Read every value below as a machine-learned estimate of what the stated method would give, not as a calculation or measurement. Some random noise has been added.

The ML-estimated r2SCAN segregation energy per atom (most stable interface position minus a position inside the semiconductor) for Mo$_{3}$Ge (A15) on Si (111) with a single P atom replacing Si at the interface (remark: an idealized interface) is -0.76 eV.
Using ML-estimated r2SCAN, we find that the energy of segregation (dopant at the optimal interface site minus dopant in the semiconductor) for Ag at an interstitial site located at the Si (001)/Pd (fcc) boundary (remark: an idealized interface) is about -2.0 eV.
Next is the O_i defect at the interface of Gd$_{3}$Si$_{5}$ on Si (110) (remark: an idealized interface), where ML-estimated r2SCAN puts the best-site segregation energy at -1.5 eV.
Based on ML-estimated r2SCAN, the segregation energy (best interface site versus semiconductor bulk, negative values favour pile-up) for the Sn-on-Si substitution at the interface of VN on Si (001) (remark: an idealized interface) is estimated at -0.74 eV.
Note on an interstitial N atom in the interfacial region of Sn (white tin)/Si (110) (remark: an idealized interface): bulk-to-interface segregation energy with ML-estimated r2SCAN is -0.8 eV.
For Cr at an interstitial site placed at the a-Tb$_{2}$O$_{3}$-on-Si (001) interface (remark: an idealized interface; a learned potential made the glass), the ML-estimated r2SCAN best-site segregation energy (interface minus semiconductor interior) is -2.2 eV.
Here the segregation energy (energy change on moving the dopant from inside the semiconductor to its most stable interface site) for interstitial Nb at the interface of Ge (111) with an overlayer of MoSi$_{2}$ (remark: an idealized interface) is given by ML-estimated r2SCAN as -3.2 eV.
With the ML-estimated r2SCAN functional, the interface segregation energy (referenced to the dopant inside the semiconductor, negative if the best interface site attracts it) for the a-Ga$_{2}$O$_{3}$/Si$_{3}$Ge (001) heterointerface hosting Be substituting for Si (remark: an idealized interface; a learned potential made the glass) works out to -0.62 eV.
With ML-estimated r2SCAN, the interface segregation energy (referenced to the dopant inside the semiconductor, negative if the best interface site attracts it) for an extra Li atom between lattice sites where TiSb meets Si (001) (remark: an idealized interface) is about -0.58 eV.
Entry for an interstitial Pd atom at the Hf$_{3}$Si$_{2}$/Ge (111) interface (remark: an idealized interface): ML-estimated r2SCAN interfacial dopant segregation energy = about -2.1 eV.
Question: For substitutional Al on the Si site at the interface that Si (110) forms with Zn (hcp) (remark: an idealized interface), what is the segregation energy (dopant energy at the best interface site minus that inside the semiconductor) in ML-estimated r2SCAN? Answer: -1.09 eV.
Here the minimum segregation energy (interface minus semiconductor interior, at the most favourable site) for P on a host lattice site where Mg (hcp) meets SiGe (001) (remark: an idealized interface) is given by ML-estimated r2SCAN as -2.7 eV.
